Learned estimates of DFT results for materials that may not exist.

| Crystal | Space group | Case | Method | Result |
|---|---|---|---|---|
| Yb8FeIn3 | C222, no. 21 | - | ML-r²SCAN | spin polarisation at Fermi level -48 % |
| Fe2CoAsP2S3 | P-3m1 | at 300 K | ML-r²SCAN | heat capacity weighted anharmonic linewidth percent of frequency 0.48 |